ML estimates for materials that may not exist (not calculations):

ML-DFT-r2SCAN run on (110)-oriented cubic Li₉NS₃ surface (space group Pm3̄m), from the bulk band edges finished: VBM depth below vacuum = 3.49 eV